Predictions of a model fitted to DFT for materials that may not exist (not calculations):

[ML-r2SCAN with HSE06 band edges] Nd2(TeO3)3 (C2/c, monoclinic), point defect V_O (remark: further charges may be stable; 4f levels left out): ε(+1/0) − Ev = 2.20 eV
[ML-DD-RSH-CAM] MgSiO3 (R-3, rhombohedral), point defect Fe_Mg (remark: further charges may be stable): ε(+1/0) − Ev = 4.61 eV
[ML-HSE06] Ba3ZrO5 (P4/nmm), interstitial Zr (remark: further charges may be stable): ε(+1/0) − Ev = 4.02 eV
[ML-HSE06] cesium potassium lead arsenide CsKPb2As2 (P3m1, trigonal), point defect S_As (remark: further charges may be stable): ε(+1/0) − Ev = 0.73 eV
[ML-r2SCAN with HSE06 band edges] yttrium indium oxide Y3InO6 (Cmc21, orthorhombic), point defect V_Y (remark: further charges may be stable): ε(+1/0) − Ev = 1.19 eV
[ML-r2SCAN+rVV10 with HSE06 band edges] zirconium sulfide ZrS2 (R-3m, rhombohedral), point defect Cr_Zr (remark: further charges may be stable): ε(+1/0) − Ev = 0.27 eV
[ML-HSE06] cuspidine (Ca4Si2O7F2), point defect Eu_Ca (remark: further charges may be stable): ε(+1/0) − Ev = 3.17 eV
[ML-r2SCAN with HSE06 band edges] Li3SbO4 (C2/c, monoclinic), point defect Li_i (remark: further charges may be stable): ε(+1/0) − Ev = 4.56 eV
[ML-r2SCAN+rVV10 with HSE06 band edges] ordered Cd0.8Zn0.2Te (R3m, rhombohedral), point defect Ho_Cd (remark: further charges may be stable; 4f levels left out): ε(+1/0) − Ev = 1.57 eV
[ML-r2SCAN+rVV10 with HSE06 band edges] calcium lanthanum gallium sulfide CaLaGa3S7 (P-1, triclinic), point defect Sr_Ca (remark: further charges may be stable): ε(+1/0) − Ev = 0.25 eV
[ML-DD-RSH-CAM] Zn3Fe2SiS8 (Aem2, orthorhombic), point defect La_Fe (remark: further charges may be stable): ε(+1/0) − Ev = 1.06 eV
[ML-HSE06] RaClF (P4/nmm, tetragonal), point defect Ra_i (remark: further charges may be stable): ε(+1/0) − Ev = 6.18 eV